Surrogate-model predictions for known or invented materials (not first-principles results):

Sc2PtPd (P4/mmm) was studied in ML-r²SCAN, where its elastic constant (C66) equals 46.8 GPa.
Zn2AgRbS2 (P4bm) was studied in ML-r²SCAN, where its r2SCAN gap without the coupling equals 1.44 eV.